crystal & method & remark & modulus of elasticity [GPa] \\
\hline
a-Al0.64Hf0.2Zr0.16O1.1N0.387 & ML-r2SCAN+rVV10 & a learned potential made the glass & 163 \\
a-(SnO2)0.656(GeO2)0.251(Ta2O5)0.093 & ML-r2SCAN+rVV10 & a learned potential made the glass & 104 \\
Co50Cr22B28 metallic glass (at.%) & ML-r2SCAN & a learned potential made the glass; the modulus is about 15% above a fully relaxed glass's & 195 \\
a-(ZrO2)0.43(HfO2)0.42(SiO2)0.15 & ML-r2SCAN+rVV10 & a learned potential made the glass & 130 \\
a-(SrO)0.4(TiO2)0.32(ZrO2)0.16(HfO2)0.12 & ML-r2SCAN+rVV10 & a learned potential made the glass & 86 \\
a-Ge27Se43S30 (at.%) & ML-r2SCAN+rVV10 & a learned potential made the glass & 13.8 \\
Nb65W35 metallic glass (at.%) & ML-r2SCAN & a learned potential made the glass; the modulus is about 15% above a fully relaxed glass's & 133 \\
a-(SnO2)0.785(HfO2)0.11(In2O3)0.061(Ga2O3)0.044 & ML-r2SCAN+rVV10 & a learned potential made the glass & 130 \\
amorphous TiO2/Al2O3-doped SiO2 (10.3 mol% TiO2 and 3.1 mol% Al2O3) & ML-r2SCAN+rVV10 & a learned potential made the glass & 65 \\
a-Al52H48 (at.%, 2.145 g/cm3) & ML-r2SCAN+rVV10 & a learned potential made the glass & 97 \\
a-Ti16Ga8Ge50As26 (at.%) & ML-r2SCAN+rVV10 & a learned potential made the glass & 76 \\
a-In7Sb12Te81 (at.%) & ML-r2SCAN+rVV10 & a learned potential made the glass & 20.8 \\